Estimates for ideal, clean interfaces

| crystal | method | remark | work of separation [J/m²] |
|---|---|---|---|
| Ru (10$\bar{1}$1)/LiTaO$_{3}$ (11$\bar{2}$0) interface | estimated r²SCAN+rVV10 | this method failed a lab check: work of separation | 1.79 |
| baddeleyite-type ZrO$_{2}$ (111)–CuAu (101) interface | estimated r²SCAN+rVV10 | this method failed a lab check: a work of adhesion's change between two substrates | 0.89 |
| Fe$_{2}$B (101)/YSF (0001) interface | estimated r²SCAN+rVV10 | this method failed a lab check: work of separation | 0.74 |
| HfSiS (001)/Ni (110) interface | estimated r²SCAN+rVV10 | - | 2.15 |
| ZrRh$_{3}$ (100)/Ba$_{2}$Nb$_{5}$O$_{9}$ (001) interface | estimated r²SCAN+rVV10 | - | 2 |
| tetragonal YSi$_{2}$ (001)/BiOBr (001) interface | estimated r²SCAN+rVV10 | this method failed a lab check: work of separation | 0.45 |
| NbRu (101)/AlTi$_{4}$N$_{3}$ (0001) interface | estimated r²SCAN+rVV10 | - | 4.91 |
| P21/c Pt5Se4(001) on I-43d Th3Sb4(110) | estimated r²SCAN+rVV10 | this method failed a lab check: work of separation | 1.75 |